Estimates for ideal, clean interfaces

P6₃/mmc Zn (0001)/Pnma MoO₃ (100) interface; surrogate r²SCAN+rVV10 (remark: this method failed a lab check: work of separation); interface separation energy 0.73 J/m^2
Fm3̄m Pt (110)/Fm3̄m Pd (100) interface; surrogate r²SCAN+rVV10; interface separation energy 3.57 J/m^2
Pm3̄m ScAl₃ (111)/Fd3̄m ZnGa₂O₄ (111) interface; surrogate r²SCAN+rVV10 (remark: this method failed a lab check: work of separation); interface separation energy 2.82 J/m^2
I4/mcm Hf₂Ge (101)/Fd3̄m C (111) interface; surrogate r²SCAN+rVV10 (remark: this method failed a lab check: work of separation); interface separation energy 5.1 J/m^2
Pnma ZrGe(010) on Ibam Ba2ZnSb2(010); surrogate r²SCAN+rVV10 (remark: this method failed a lab check: work of separation); interface separation energy 0.9 J/m^2
R-3m RbHoSe2(0001) on P-3m1 Ag2BaS2(0001); surrogate r²SCAN+rVV10; interface separation energy 0.67 J/m^2
P6₃/mmc Co (101̄0)/I4/mcm Ta₂Si (211) interface; surrogate r²SCAN+rVV10; interface separation energy 4.77 J/m^2
Pm3̄m MgAg (100)/I4/mcm Ta₂Si (112) interface; surrogate r²SCAN+rVV10; interface separation energy 2.57 J/m^2